ML estimates (not calculations)

ML-r2SCAN+rVV10 gives melt-quenched amorphous (Ta2O5)0.81(B2O3)0.1(Bi2O3)0.09 (remark: a learned potential made the glass) a ΔE_form of -2.87 eV atom⁻¹. ML-r2SCAN+rVV10 predicts that melt-quenched amorphous Cu45Sb55 (at.%) (remark: a learned potential made the glass) has a ΔE_form of 0.21 eV atom⁻¹.